Approximate values from a learned model for real and hypothetical materials:

When cubic ZnGa2O4(110)/orthorhombic CaSO4(001) is calculated with ML-r2SCAN+rVV10 (remark: this method failed a lab check), the work of separation per unit area is 0.7 J/m2.

We ran ML-r2SCAN+rVV10 on hexagonal Sc5Ge3(10-10)/orthorhombic Au2O3(110), fit 2 (remark: this method failed a lab check) and found that its work of separation per unit area is 6.7 J/m2.